Estimates, from a fitted model

Columns: ML-estimated bulk modulus [GPa]; ML-estimated thermal conductivity [W/(m K)]; ML-estimated Debye temperature [K]
CoCr2MnO8 is 59 3.34 420
Al0.09Fe0.91O2H is 135 6.3 580
GaZn2 is 74 65 310
Co3NSi is 216 9.7 430
Eu3Si4 is 60 2.38 290
Ce2O7Tc2 is 163 3.92 430
GeV2H17C6Br3O2 [P-1] is 13.5 1.43 240
Al0.1Fe0.9O2H is 135 6.2 580
BrOSn is 26.3 1.54 180
FeBi3O6 [C2/m] is 69 1.64 260
InBr2.7Cl0.3 is 15.3 0.87 140
Al8Fe4La is 114 12.0 490
scandium orthoarsenate is 175 9.3 580
Ca0.99Sr0.01CO3 is 70 1.98 500
N5Pr3Ti is 133 2.85 410
BaSm3I11 is 20.3 0.358 130
KO7Se2Ta is 29.4 1.66 280
GdPd3B0.322Sn0.028 [Pm-3m] is 145 17.8 260
TbAl2SiC is 110 30.4 460
Ba7F8Fe2Se6 is 51 1.87 240
Pb(BrO3)2 is 25.7 1.58 200
F11KPdZr2 is 27.5 1.69 280
Mg0.49Ta0.029V0.454Ti0.027O is 169 7.3 670
MgNd2S4 is 69 1.71 290
Li0.2Zn0.8O is 123 17.1 440
H2MgSe5W is 17.1 2.02 160
MnTlCu2 is 85 31.0 200
HfSnO4 is 208 12.9 500
Rh7Si3 [P63mc] is 230 9.9 370
Cs3F11Li2Zn3 is 36.1 1.22 260
AgCdO3 is 120 4.54 320
CsHgTe2 is 16.7 0.457 120